Within ML-r²SCAN+D4, a C5H6NO3P(100) slab in Pna21 is found to have a surface energy σ of 0.2 J/m².
LaHfF7 in P21/c was studied in ML-r2SCAN, where its conduction-band effective mass equals 28 m_e.
The germanium self-interstitial (Ge_i) in K2GeO2 in Immm was studied in ML-r²SCAN with HSE06 band edges (remark: further charges may be stable), where its ε(+/0) − E_v equals 1.3 eV.
an Y6Te3Se2S(10-1) slab in C2/m was studied in ML-r²SCAN+rVV10, where its workfunction equals 2.9 eV.
Within ML-r2SCAN, CrSi3 deposited on a-HfO2 (remark: a learned potential made the glass) is found to have a work per unit area to separate the interface without relaxation of 1.8 J/m².
Within ML-r²SCAN+rVV10 with HSE06 band edges, the TaSe2–SnS monolayer interface (remark: this method failed a lab check) is found to have a Schottky barrier Φ_n of 1.9 eV.
Within ML-LDA, the (22-1) surface of Ba4NTe in C2/c is found to have a workfunction of 2.5 eV.
a Mg8Ge7P18(1-10) slab in P-1 (from the bulk band edges) was studied in ML-r²SCAN+rVV10, where its VBM depth below vacuum equals 5.0 eV.